Surrogate-model predictions

crystal  functional  remark  work of separation [J/m²]
PrMg2(110) covered by fcc Co(111)  surrogate r²SCAN+rVV10  -  3.08
Fm-3m InTe(100) on P63/mmc Zr(10-10)  surrogate r²SCAN+rVV10  -  2.43
InS(100) covered by YB6(110)  surrogate r²SCAN+rVV10  this method failed a lab check: work of separation  1.13
P-3m1 BaMg2Sb2(0001) on Pnna SnWO4(010)  surrogate r²SCAN+rVV10  -  0.46
RhTe(10-11) covered by WSi2(110)  surrogate r²SCAN+rVV10  -  3.02
CdZnTe2(100) [zincblende (110)] covered by FeAl6(001)  surrogate r²SCAN+rVV10  this method failed a lab check: work of separation  1.09
Pb(111)/KTaO3(110) (cubic perovskite structure)  surrogate r²SCAN+rVV10  this method failed a lab check: a work of adhesion's change between two substrates  0.44
MgI2(0001) covered by Co2Al9(101)  surrogate r²SCAN+rVV10  this method failed a lab check: work of separation  0.33
I4/mmm TiGa3(001) on P63/mmc AlTi4N3(0001)  surrogate r²SCAN+rVV10  -  4.52
R-3m PtCoO2(11-20) on Pnma Ca2Ge(100)  surrogate r²SCAN+rVV10  this method failed a lab check: work of separation  2.51
Al(111)/Ta-ended TaN(10−11) (tungsten carbide structure)  surrogate r²SCAN+rVV10  this method has passed no lab check, and failed one on pairs that react  3.41
I41/amd Sn(110) on I41/amd HfSiO4(110)  surrogate r²SCAN+rVV10  this method failed a lab check: work of separation  0.43
In(101) covered by NdHg(100)  surrogate r²SCAN+rVV10  -  1.95
Imm2 Cu2SnTe3(101) on P63mc ZnS(0001)A  surrogate r²SCAN+rVV10  this method failed a lab check: work of separation  0.64
TlBr(110) covered by RhSi(100)  surrogate r²SCAN+rVV10  this method failed a lab check: work of separation  0.71
F-43m ZrCoBi(100) on Fm-3m CaSe(100)  surrogate r²SCAN+rVV10  -  1.53
CdSiAs2(101) covered by FeRh(100)  surrogate r²SCAN+rVV10  this method failed a lab check: work of separation  2.01
FeAl3Si2(001) covered by WB(112)  surrogate r²SCAN+rVV10  -  3.37
P63/mmc Be(10-11) on P-4m2 InGaP2(112) [zincblende (110)]  surrogate r²SCAN+rVV10  this method failed a lab check: work of separation  1.49
Ce(001) on NiGe(111) (MnP structure)  surrogate r²SCAN+rVV10  this method has passed no lab check, and failed one on pairs that react  2.95
NaBr(100) covered by PdCoO2(01-15)  surrogate r²SCAN+rVV10  this method failed a lab check: work of separation  0.69
NaMgF3(001) covered by BaF2(110)  surrogate r²SCAN+rVV10  -  0.51
Nb3S4(10-10) covered by Ti6O(10-10)  surrogate r²SCAN+rVV10  -  3.03
MoGe2(001) covered by WTe2(001)  surrogate r²SCAN+rVV10  -  1.32